Rough figures, taken from calculations and perturbed at random.

Estimated max. ETS over solute jumps for vacancy-assisted diffusion of substitutional Ta on Cu sites in copper (Cu) (approximate r2SCAN meta-GGA): 0.28 eV.
According to approximate r2SCAN meta-GGA, the max. ETS over solute jumps for vacancy-assisted diffusion of substitutional Mo on Ta sites in WC-type tantalum nitride (P-6m2) equals about 3.63 eV.
Entry for vacancy-assisted diffusion of substitutional Ni on Ti sites in C54 titanium disilicide (Fddd): approximate r2SCAN meta-GGA max. ETS over solute jumps = about 3.66 eV.
The approximate r2SCAN meta-GGA max. ETS over solute jumps for vacancy-assisted diffusion of substitutional Au on Co sites in fluorite-type cobalt disilicide (Fm-3m) is 2.25 eV.
The short answer is that the approximate r2SCAN meta-GGA max. ETS over solute jumps for Ge migration by the vacancy mechanism in NiSi2 (Fm-3m, fluorite-type, on Si's site, paired with a vacancy of Si) is about 1.04 eV.
What does approximate HSE06 hybrid DFT give for the max. ETS over solute jumps of N migration by the vacancy mechanism in SrTiO3 (I4/mcm, tetragonal, on O's site, paired with a vacancy of O, charge +1) (remark: The test that the top is a first-order saddle didn't settle)? 1.16 eV.
Method: approximate HSE06 hybrid DFT; property: max. ETS over solute jumps; structure: vacancy-assisted diffusion of substitutional Zr on Ge sites in rutile germania (P4_2/mnm, q=-4); value: about 3.57 eV.
The max. ETS over solute jumps that approximate r2SCAN meta-GGA assigns to Sn migration by the vacancy mechanism in La2O3 (P-3m1, hexagonal, on La's site, paired with a vacancy of La, charge -2) is about 1.36 eV.
